{"compound": "HfTi2AuO", "space_group": "P4/mmm, #123", "method": "ML-DFT (r2SCAN)", "longitudinal sound speed [km/s]": 5.08}
{"compound": "HfTiSe4", "space_group": "P2/m, #10", "method": "ML-r²SCAN+rVV10", "longitudinal sound speed [km/s]": 3.31}